Mg-Hf-Zr compound Mg2HfZr (P21/m, No. 11) by ML-r²SCAN → plasma frequency 3.16 eV
a-Sc0.57Si0.43O0.93N0.523 by ML-HSE06 (remark: a learned potential made the glass) → predicted gap with tail states 4.05 eV